* monoclinic Mn<sub>2</sub>O<sub>5</sub>P (space group C2/c), absolute temperature 300 K: ML-r2SCAN+U isotopically pure lattice thermal conductivity 3.10 W/(m K)
* tetragonal GeO<sub>32</sub>Zr<sub>15</sub> (space group P4<sub>2</sub>/mnm), absolute temperature 300 K: ML-DFT-r2SCAN isotopically pure lattice thermal conductivity 4.6 W/(m K)
* orthorhombic ordered Hf<sub>0.5</sub>Ti<sub>0.5</sub>O<sub>2</sub> (space group Cmmm): ML-DFT-r2SCAN mean lattice thermal conductivity with one isotope of each element at 300 K by the Boltzmann equation in r2SCAN 8.4 W/(m K)
* triclinic Rb<sub>2</sub>SeTe<sub>2</sub>Ti (space group P-1): ML-r2SCAN+rVV10 mean lattice thermal conductivity with one isotope of each element at 300 K by the Boltzmann equation in r2SCAN 0.42 W/(m K)
* monoclinic Cd<sub>5</sub>K<sub>2</sub>Na<sub>2</sub>P<sub>2</sub>S<sub>7</sub>Se<sub>4</sub> (space group C2/m): ML-r2SCAN+rVV10 mean lattice thermal conductivity with one isotope of each element at 300 K by the Boltzmann equation in r2SCAN 0.57 W/(m K)
* Sr7Sn(BO3)6 (space group R-3), temperature: 300: ML-DFT-r2SCAN mean lattice thermal conductivity with one isotope of each element at 300 K by the Boltzmann equation in r2SCAN 1.17 W/(m K)
* orthorhombic B<sub>3</sub>CaLaN<sub>6</sub>Th (space group Pbcm), temperature: 300: ML-r2SCAN+rVV10 mean lattice thermal conductivity with one isotope of each element at 300 K by the Boltzmann equation in r2SCAN 3.20 W/(m K)
* hexagonal GeS (space group P6<sub>3</sub>/mmc), absolute temperature 300 K: ML-r2SCAN+rVV10 isotopically pure lattice thermal conductivity 8.4 W/(m K)